1. junction between In0.0625Al0.9375As0.6875Sb0.3125 and InP, (110) orientation, at the in-plane lattice constant of CdS0.625Se0.375: ML-HSE06 + spin-orbit coupling (remark: this method failed a lab check) conduction band offset of InP with respect to In0.0625Al0.9375As0.6875Sb0.3125 -0.70 eV